Zr3GaCo [Pmmm] | ML-r2SCAN | ρλ: 20.0 ×10⁻¹⁶ Ω m²
V₅GeAs [P4/mmm, No. 123] | ML-r2SCAN | ρλ: 20.1 ×10⁻¹⁶ Ω m²